Task: estimate the ML-r2SCAN result for tetragonal intermetallic Pd₆CuGa(101) (P4/mmm, no. 123).
Answer: adsorption energy of NH3 by r2SCAN -0.86 eV

Q: What does ML-RPBE give for orthorhombic LaZn₂In₃Pd₂Au(001) (Cmcm, no. 63)?
A: The adsorption energy of H by RPBE is -0.08 eV.

Task: estimate the ML-RPBE result for orthorhombic Y₂Hf₇OsAu₈V₉(010) (Imm2, no. 44).
Answer: adsorption energy of S by RPBE -2.69 eV

Task: estimate the ML-RPBE result for the (100) surface plane of cubic FeSi (iron silicide) (P2₁3, no. 198).
Answer: adsorption energy of H by RPBE -0.17 eV